Estimates, from a fitted model

For each compound: ML-estimated volume per atom [Å³/atom]; ML-estimated highest zone-centre phonon frequency [cm-1]; ML-estimated shear modulus [GPa]; ML-estimated formation enthalpy [eV/atom]
AgH8C6ClO2 10.5 3409 6.1 -0.23
ErC2Cu 12.7 1239 76 -0.26
H4C5SbIClO3 15.2 3301 6.6 -0.42
Dy4Se4Te3 28 199 24 -1.77
Mn2.15Co0.85TeO6 11.4 709 57 -1.67
K7H12Pd4C16N16O6 14.9 3203 6.3 -0.38
thallium zinc vanadium oxide (TlZnV3O9) 15.3 988 23 -2.13
erbium beryllium chromium oxide (Er6Be3Cr2O18) 11.7 963 62 -3.21
HgCd3H3I5 30 1319 5.7 -0.34
yttrium manganese telluride (Y6MnTe2) 27 191 33 -0.78
cerium manganese tin nitride (Ce21Mn8Sn7N12) 21 455 44 -1.17
MoMg6 21 318 30 0.05
barium silver sodium selenide (BaAg1.96Na0.04Se2) 26 177 18 -1.03
ZnHg2P2 (No. 164) 21 330 20 -0.08
AgHPdC 12.3 2229 25 0.21
CaSn2O5 12.9 747 64 -2.34
thallium vanadium selenide (Tl4V2Se11) 27 364 9 -0.41
PPbO3 14.6 1089 26 -2.03
SnI2O6 15.5 778 21 -0.81
lithium scandium copper oxide (Li3ScCu3O6) 10.2 709 54 -1.89
TeAuBr7 34 252 5.2 -0.31
Ca3C7Te2O7 16.3 1887 15 -1.33
SmInPb intermetallic 27 146 28 -0.58
CdSbS2I 26 308 15 -0.50
potassium erbium copper sulfide (KEr2CuS4) 22 309 32 -1.89
Ce3Cd2IF3 23 272 25 -2.40
europium lead iodide (EuPbI7) 45 167 5.8 -0.87
V6H5ON2SF3 9.5 1498 56 -1.42
ScRhB4 9.3 924 150 -0.71
tantalum silicide (TaSi4) 14.7 426 130 -0.30
Li2LaAsWO8 12.5 954 40 -2.50
H3TlO2 12.2 2696 7.6 -0.86